Estimated by a model fitted to DFT

[ML-r²SCAN+rVV10] film of cubic V3Sb(111) on bcc W(110): work of separation W_sep = 4.68 J/m^2
[ML-r²SCAN+rVV10] Pnma IrGe(001) on P21/c Pd7Se2(10-1): work of separation W_sep = 3.01 J/m^2
[ML-r²SCAN+rVV10] film of tetragonal CoPt(101) on tetragonal FeF2(001) (remark: this method failed a lab check: work of separation): work of separation W_sep = 1.04 J/m^2
[ML-r²SCAN+rVV10] film of hexagonal Pd2Si(0001) on trigonal Tm2O2S(0001) (remark: this method failed a lab check: work of separation): work of separation W_sep = 1.66 J/m^2
[ML-r²SCAN+rVV10] film of cubic YPt3(110) on tetragonal HfO2(100) (remark: this method failed a lab check: work of separation): work of separation W_sep = 1.66 J/m^2
[ML-r²SCAN+rVV10] P63/mmc Ru(0001) on Im-3 IrSb3(110) (remark: this method failed a lab check: work of separation): work of separation W_sep = 2.68 J/m^2
[ML-r²SCAN+rVV10] film of cubic Ba2MgWO6(111) on foordite SnNb2O6(100): work of separation W_sep = 1.18 J/m^2
[ML-r²SCAN+rVV10] Cmcm ScSi(001) on P4132 Mo3Al2C(100): work of separation W_sep = 3.07 J/m^2
[ML-r²SCAN+rVV10] film of rhombohedral RbLaS2(0001) on rhombohedral Bi2Te3(0001): work of separation W_sep = 0.23 J/m^2
[ML-r²SCAN+rVV10] film of orthorhombic NbB(010) on tetragonal Hf3Te2(001): work of separation W_sep = 1.77 J/m^2
[ML-r²SCAN+rVV10] film of marcasite-type CuSe2(001) on orthorhombic Cu3Ge(001): work of separation W_sep = 1.35 J/m^2
[ML-r²SCAN+rVV10] film of cubic Mo3Ge(110) on hexagonal ZrB2(10-11): work of separation W_sep = 4.39 J/m^2
[ML-r²SCAN+rVV10] film of hexagonal MoN(11-20) on cubic Rb2S(111) (remark: this method failed a lab check: work of separation): work of separation W_sep = 1.03 J/m^2
[ML-r²SCAN+rVV10] film of δ-Ni2Si(101) on cubic Ir(110): work of separation W_sep = 5.12 J/m^2
[ML-r²SCAN+rVV10] film of Pb(111) on B-terminated aluminium diboride-type HfB2(0001) (remark: this method has passed no lab check, and failed one on pairs that react): work of separation W_sep = 2.17 J/m^2
[ML-r²SCAN+rVV10] P63/mmc Ti2AlN(0001) on P63/mmc ZrNi3(0001): work of separation W_sep = 4.68 J/m^2
[ML-r²SCAN+rVV10] film of hexagonal NbAu2(10-10) on cubic ScPt3(110): work of separation W_sep = 4.89 J/m^2
[ML-r²SCAN+rVV10] film of L12 NbIr3(110) on orthorhombic GeSe(100) (remark: this method failed a lab check: work of separation): work of separation W_sep = 2.92 J/m^2
[ML-r²SCAN+rVV10] film of fcc Ni(100) on D022 NbGa3(001): work of separation W_sep = 4.24 J/m^2
[ML-r²SCAN+rVV10] film of cubic Ge(111) on tetragonal CdAs2(100): work of separation W_sep = 1.15 J/m^2
[ML-r²SCAN+rVV10] film of orthorhombic Nb5B6(010) on cubic Nb3Pt(100): work of separation W_sep = 4.75 J/m^2
[ML-r²SCAN+rVV10] film of hexagonal Ta5N6(10-10) on rhombohedral PdCoO2(0001): work of separation W_sep = 4.88 J/m^2
[ML-r²SCAN+rVV10] film of hexagonal NbSe2(0001) on cubic InP(100) (remark: this method failed a lab check: work of separation): work of separation W_sep = 0.48 J/m^2
[ML-r²SCAN+rVV10] film of Pt3Sn(111) on Ti-terminated orthorhombic perovskite-type CaTiO3(010) (remark: this method failed a lab check: a work of adhesion's change between two substrates): work of separation W_sep = 1.27 J/m^2